Machine-learning estimates, not calculations

- 4H-silicon carbide, B–Ge defect pair (BSi–GeC): surrogate HSE (remark: shallow levels aren't counted) (+/0) thermodynamic transition level above the valence band edge 0.45 eV
- α-alumina (R-3c), Hf–Re defect pair (HfAl–ReAl): surrogate HSE E_b (> 0 is attractive) for Hf_{Al}[0] + Re_{Al}[-] ⇌ (Hf_{Al}–Re_{Al})[-] 1.82 eV
- zinc selenide (ZnSe), vacancy-assisted diffusion of substitutional Hf on Zn sites, charge state -2: ML-estimated HSE migration barrier 1.7 eV
- β-Ga2O3 (C2/m), Y on Ga's site next to a vacancy of O: surrogate HSE (remark: shallow levels aren't counted) (2+/0) thermodynamic transition level below the conduction band edge 1.31 eV
- silicon (Si), In–Zn defect pair (InSi–ZnSi): surrogate HSE E_b (> 0 is attractive) for neutral defects 1.47 eV
- zinc-blende GaAs (F-43m), C on As's site next to Ta on Ga's site: ML-estimated HSE E_b (> 0 is attractive) for C_{As}[-] + Ta_{Ga}[+] ⇌ (C_{As}–Ta_{Ga})[0] 0.41 eV
- ferroelectric orthorhombic hafnium oxide, Te–vacancy defect pair (TeO–VO): ML-estimated HSE (remark: shallow levels aren't counted) (+/0) thermodynamic transition level above the valence band edge 4.22 eV
- gallium phosphide (GaP), Mg–vacancy defect pair (MgGa–VGa): ML-predicted HSE E_b (> 0 is attractive) for p-type limit, E_F = E_v 1.03 eV
- rutile (titanium dioxide), C–F defect pair (C_{i}–F_{i}): ML-predicted HSE E_b (> 0 is attractive) for C_{i}[4+] + F_{i}[+] ⇌ (C_{i}–F_{i})[5+] 0.1 eV
- gallium nitride (GaN), B–O defect pair (B_{Ga}–O_{i}): ML-estimated HSE E_b (> 0 is attractive) for B_{Ga}[0] + O_{i}[+] ⇌ (B_{Ga}–O_{i})[+] 1.16 eV
- baddeleyite (zirconia), Ba–W defect pair (BaZr–WZr): ML-estimated HSE E_b (> 0 is attractive) for Ba_{Zr}[+] + W_{Zr}[2+] ⇌ (Ba_{Zr}–W_{Zr})[3+] -0.17 eV
- zinc-blende Si0.5Ge0.5, S–Si defect pair (S_{Si}–Si_{i}), alloy with ordered site occupancy: ML-HSE (remark: shallow levels aren't counted) (2+/0) thermodynamic transition level above the valence band edge 0.25 eV
- CuAu-I ordered In0.5Ga0.5As, Ge–H defect pair (Ge_{In}–H_{i}), alloy with ordered site occupancy: estimated HSE (remark: shallow levels aren't counted) (2+/0) thermodynamic transition level above the valence band edge 0.43 eV
- tetragonal tin monoxide, Co_{i} diffusion, charge state +2: ML-predicted r²SCAN migration barrier 0.56 eV
- IGZO (InGaZnO4) (P2/m), B–W defect pair (BGa–WZn), alloy with ordered site occupancy: ML-HSE (remark: shallow levels aren't counted) (2+/+) thermodynamic transition level above the valence band edge 2.76 eV
- fluorite ceria, Zr–Zr defect pair (ZrCe–ZrCe): ML-HSE E_b (> 0 is attractive) for neutral defects 0.22 eV
- aluminum nitride (AlN), Ca–Ga defect pair (CaAl–GaN): ML-predicted HSE E_b (> 0 is attractive) for Ca_{Al}[-] + Ga_{N}[0] ⇌ (Ca_{Al}–Ga_{N})[-] 0.25 eV
- Ag (Fm-3m), Zn migration by the vacancy mechanism, fcc, on Ag's site, paired with a vacancy of Ag: ML-r²SCAN migration barrier 0.59 eV
- zinc oxide (ZnO), Se–vacancy defect pair (SeO–VZn): ML-HSE (remark: shallow levels aren't counted) (2+/0) thermodynamic transition level above the valence band edge 1.02 eV
- bixbyite indium oxide, vacancy-assisted diffusion of substitutional Cd on In sites, charge state -4: ML-estimated HSE migration barrier 2.02 eV
- disilicon dinitride oxide (Si2N2O) (Cmc2_1), N–Te defect pair (NSi–TeN): ML-HSE (remark: shallow levels aren't counted) (0/-) thermodynamic transition level above the valence band edge 3.83 eV
- zinc-blende InP (F-43m), Ga on P's site next to interstitial Fe: ML-estimated HSE (remark: shallow levels aren't counted) (0/-) thermodynamic transition level below the conduction band edge 0.14 eV
- rutile germanium dioxide, Sn–Ta defect pair (SnGe–TaGe): surrogate HSE E_b (> 0 is attractive) for Sn_{Ge}[0] + Ta_{Ge}[+] ⇌ (Sn_{Ge}–Ta_{Ge})[+] 0.03 eV
- hexagonal boron nitride, Re–Sc defect pair (ReB–ScB): surrogate HSE E_b (> 0 is attractive) for Re_{B}[0] + Sc_{B}[0] ⇌ (Re_{B}–Sc_{B})[0] 0.86 eV